ML-HSE06 hybrid DFT predicts that Ba₁₂Nb₆Sb₄Sr₈Te₄₅ [I4/mcm] has a static relative permittivity of 20.6.
ML-r2SCAN meta-GGA predicts that CaIO₃ [Pmn2₁] has a static relative permittivity of 11.1.
ML-r2SCAN+U and HSE06 predicts that FeS₃Sc [R3c] has a static relative permittivity of 24.9.
ML-r2SCANh gives Fe3TcO8 [C2] a static relative permittivity of 18.7.
ML-r2SCAN meta-GGA predicts that LuO2 [Fm-3m] has a static relative permittivity of 14.2.
ML-r2SCAN meta-GGA predicts that RhAsS [P21/c] has a static relative permittivity of 21.6.
ML-r2SCAN meta-GGA gives Rb6Li9GaAgF19 [I-4] a static relative permittivity of 8.4.
ML-r2SCAN+U+rVV10, with HSE06's ε∞ gives Ge₂O₆W [C2/c] a static relative permittivity of 11.3.
ML-r2SCAN+U+rVV10 and HSE06 gives NH₄Te(HCO₂)F₂ [C2/c] a static relative permittivity of 7.5.
ML-r2SCAN meta-GGA gives CSScY [Pmc2₁] a static relative permittivity of 34.8.
ML-r2SCAN+U, with HSE06's ε∞ predicts that GaMnO₈V₂ [P1̄] has a static relative permittivity of 17.4.
ML-r2SCANh predicts that Nd2Sn2O7 [Fd-3m] has a static relative permittivity of 16.0.
ML-r2SCANh predicts that NaScO2 [R-3m] has a static relative permittivity of 13.5.
ML-r2SCAN and r2SCAN+rVV10 predicts that SnGe4O7 [Pc] has a static relative permittivity of 12.6.
ML-r2SCANh predicts that AuCaGaO₄ [C2/c] has a static relative permittivity of 9.5.
ML-r2SCANh predicts that As₂CdSn [I4̄2d] has a static relative permittivity of 16.0.
ML-r2SCAN meta-GGA predicts that CuINO₅ [Pbcn] has a static relative permittivity of 9.3.
ML-r2SCAN meta-GGA gives O₈Sn₃Zn₂ [C2/m] a static relative permittivity of 10.0.
ML-r2SCAN meta-GGA predicts that Na2LiGaF6 [P21/c] has a static relative permittivity of 7.4.
ML-r2SCAN meta-GGA predicts that pachnolite (NaCaAlF₆·H₂O) has a static relative permittivity of 6.41.
ML-r2SCAN and r2SCAN+rVV10 predicts that K₃PS₄ [Pnma] has a static relative permittivity of 7.1.
ML-PBEsol+U gives Au₂O₅Pt [C2/m] a static relative permittivity of 9.5.
ML-r2SCAN and r2SCAN+rVV10 gives CdSeTe₄Zn₄ [Imm2] a static relative permittivity of 10.2.
ML-r2SCAN and r2SCAN+rVV10 predicts that MgTe₃Zn₂ [Cmc2₁] has a static relative permittivity of 9.1.
ML-r2SCAN meta-GGA predicts that HgZn3Te4 [P-1] has a static relative permittivity of 12.9.
ML-r2SCAN meta-GGA gives K₂Nb₂RbSmTe₈ [P3̄m1] a static relative permittivity of 13.0.
ML-r2SCAN0 gives B₄Ca₂GeHfO₈S₄ [P1] a static relative permittivity of 9.0.
ML-r2SCANh predicts that O₇Sr₃Zr₂ [I4/mmm] has a static relative permittivity of 57.0.
ML-r2SCANh gives BaSe₄V [Pna2₁] a static relative permittivity of 13.6.
ML-r2SCAN meta-GGA predicts that Co₂CuGaO₆ [C2/m] has a static relative permittivity of 12.5.
ML-r2SCAN meta-GGA predicts that O₄Sr₂Zr [I4/mmm] has a static relative permittivity of 52.7.
ML-r2SCANh predicts that CrSbSe [P2₁3] has a static relative permittivity of 17.6.